Estimates for ideal, clean interfaces

antifluorite Rh$_2$P(111)/trigonal Ni$_2$In$_3$(10-10) was studied in ML-r2SCAN+rVV10, where its work of separation equals 2.56 J/m².

cubic FeCo(110)/monoclinic Ga$_2$O$_3$(100) was studied in ML-r2SCAN+rVV10 (remark: this method failed a lab check: work of separation), where its work of separation equals 1.23 J/m².

Within ML-r2SCAN+rVV10, CsCl-type YbPd(110)/rhombohedral CuAlO$_2$(01-12) (remark: this method failed a lab check: work of separation) is found to have a work of separation of 1.36 J/m².

C15 MgCu$_2$(110)/hexagonal Mg(0001) was studied in ML-r2SCAN+rVV10, where its work of separation equals 2.14 J/m².

Within ML-r2SCAN+rVV10, Ag(001) on top of HfGeO$_4$(112) (remark: this method failed a lab check: a work of adhesion's change between two substrates) is found to have a work of separation of 1.19 J/m².

tetragonal PbF$_4$(001)/cubic C(110) was studied in ML-r2SCAN+rVV10, where its work of separation equals 2.08 J/m².

α-CdP$_2$(100)/α-SnWO$_4$(010) was studied in ML-r2SCAN+rVV10, where its work of separation equals 0.68 J/m².

Cmce Ga(001) on Pnma Ni2Si(100) was studied in ML-r2SCAN+rVV10, where its work of separation equals 2.8 J/m².

Within ML-r2SCAN+rVV10, Ca(001) on top of rock salt-structured TaN(110) (remark: this method has passed no lab check, and failed one on pairs that react) is found to have a work of separation of 2.86 J/m².

Within ML-r2SCAN+rVV10, P6/mmm ThNi2(0001) on P6/mmm LaZn5(0001) is found to have a work of separation of 3.67 J/m².

Co(0001) on OsB2(110) (ruthenium diboride structure) was studied in ML-r2SCAN+rVV10 (remark: this method has passed no lab check, and failed one on pairs that react), where its work of separation equals 3.93 J/m².

Within ML-r2SCAN+rVV10, monoclinic HfSe$_3$(001)/rhombohedral CuRhO$_2$(10-14) is found to have a work of separation of 0.26 J/m².